This document contains no calculations or measurements, only machine-learned estimates of what each named method would give. Some random noise has been added.

With exchange and correlation described by estimated HSE06, the defect-defect binding energy for a pair of adjacent defects in Si comprising substitutional H and a single Co interstitial (remark: all defects neutral) is 3.49 eV.
Density functional theory with estimated HSE06 puts the interstitial-to-cluster binding energy for the defect in silicon made by adding the Sc interstitial to a single BV defect (remark: all defects neutral) at about 4.0 eV.
For reference, the estimated HSE06 pair stabilization energy (energy saved by combining two neutral defects into a neutral complex) for a pair of adjacent defects in SiGe, ordered as zinc blende (the real alloy is random) comprising the Ag_i defect and Ga at a site normally held by Si is 1.3 eV.
For the neutral-pair binding energy for Ba at a site normally held by Ge immediately neighbouring substitutional Be in germanium, the estimated HSE06 value is about 1.14 eV.
What does estimated HSE06 give for the defect-pair binding energy of an interstitial Co atom with the Cu_Si substitutional defect as its nearest neighbour in SiGe, ordered as zinc blende (the real alloy is random) (remark: all defects neutral)? 1.96 eV.
For a system consisting of germanium containing an interstitial S atom and the Ru interstitial as nearest neighbours, the estimated HSE06 neutral complex binding energy is about 1.07 eV.
Result for a vacancy with one N and one Te on neighbouring lattice sites in silicon, estimated HSE06 level, total binding energy (fully separated minus clustered, neutral charge states throughout): about 5.18 eV.
For a system consisting of a defect pair in silicon with a single O atom replacing Si next to the Pt interstitial, the estimated HSE06 pair dissociation energy (energy needed to split the neutral pair into isolated neutral defects) is 2.4 eV.
Q: What is the estimated HSE06 neutral-state binding energy for the 1NN complex of the Ca_Ge substitutional defect with the V_Ge defect in SiGe, ordered as zinc blende (the real alloy is random)? A: about 2.8 eV.
The estimated HSE06 functional places the association energy (energy released on pairing, with all species neutral) for the Pd_i defect with the Al interstitial as its nearest neighbour in Si (Fd-3m) at 1.0 eV.
The neutral-state binding energy for substitutional Pd on the Ge site with a single Sb atom replacing Ge as its nearest neighbour in germanium, according to estimated HSE06, is 1.6 eV.
Based on estimated HSE06, the defect binding energy (pair and separate parts all uncharged, positive means bound) for a complex of Mg on a host lattice site and Mg substituting for Ge at nearest-neighbour separation in Ge (Fd-3m) is estimated at about 1.4 eV.
For an interstitial Na atom in the first coordination shell of a substitutional Au atom in Ge (Fd-3m), the pair binding energy (neutral charge states, negative if unbound) expected from estimated HSE06 is about 1.02 eV.
Going by estimated HSE06, the neutral complex binding energy for vanadium on the Si sublattice as a nearest neighbour of Au at a site normally held by Si in SiGe, ordered as zinc blende (the real alloy is random) should be about 1.2 eV.
The estimated HSE06 number for the pairing energy (isolated neutral defects minus neutral pair, positive if bound) of substitutional Au adjacent to a single Be atom replacing Ge in Ge is about 0.5 eV.
The short answer is that the estimated HSE06 neutral-state binding energy for the Ru interstitial adjacent to one Ru atom in place of a host Si atom in Si (Fd-3m) is 1.5 eV.
The estimated HSE06 result for the total neutral-cluster binding energy of a single Be2BV defect in Si (Fd-3m) is 3.7 eV.
Going by estimated HSE06, the interstitial trapping energy (energy before capture minus energy after, neutral charge states throughout) for an interstitial H atom bound to a vacancy with two Si on neighbouring lattice sites in Ge (Fd-3m) should be about 2.4 eV.
